Estimated by a model fitted to DFT

Crystal & Symmetry & System & Theory & Remark & Result \\
\hline
HfO2 & Pca21 & As_O bound to a nearest-neighbour O vacancy in the +1 charge state, polar orthorhombic & ML-r2SCAN & - & hopping barrier for long-range diffusion 2.04 eV \\
α-Al2O3 & - & complex of substitutional Mg on the Al site and a single B atom replacing Al at nearest-neighbour separation & ML-estimated HSE06 & shallow levels aren't counted & +2/+1 thermodynamic level (from VBM) 0.21 eV \\
silicon & - & first-neighbour pair formed by interstitial Ni and the O_i defect & ML-HSE06 & - & binding energy, neutral complex from neutral partners 0.36 eV \\
4H-SiC & P63mc & K at an interstitial site and a single B atom replacing C on neighbouring sites & ML-HSE06 & shallow levels aren't counted & E(+1/0) − E_VBM 0.26 eV \\
Hf0.5Zr0.5O2 in hafnia's polar orthorhombic form, with Hf and Zr in alternate (001) planes & - & Lu on Zr's site next to Ta on Hf's site & estimated HSE06 & - & binding energy (positive if they attract) (Lu_Zr(-1) + Ta_Hf(+1) → Lu_Zr–Ta_Hf(0)) 0.25 eV \\
wurtzite GaN & - & P at a site normally held by Ga and interstitial Ni on neighbouring sites & surrogate HSE06 & - & binding energy of the complex formed via P_Ga(+2) + Ni_i(+1) → P_Ga–Ni_i(+3) -1 eV \\
monoclinic ZrO2 & - & Ga on Zr's site next to interstitial Co & ML-predicted HSE06 & - & binding energy with pair and constituents neutral 3.99 eV \\
quartz (SiO2) & P3221 & interstitial Fe atom with interstitial K as its nearest neighbour & ML-predicted HSE06 & shallow levels aren't counted & (+1/-1) level measured from the valence band maximum 6.31 eV \\
β-Ga2O3 & - & complex of Mo substituting for Ga and an interstitial F atom at nearest-neighbour separation & ML-estimated HSE06 & shallow levels aren't counted & 0/-1 level, VBM-referenced 3.62 eV \\